Estimates, from a fitted model

compound | ML-estimated bandgap [eV]
Ti6H2Se13: 0.28
Na12InAgMn2S10: 2.62
HfNiN2: 1.18
CaCdAs1.2P0.8O7: 4.77
La0.75Ce0.25Mg2H7Pd: 1.08
MnSr2S2I2: 3.06
Ca0.68Sr1.32ZnWO6: 3.59
NaBeP: 2.08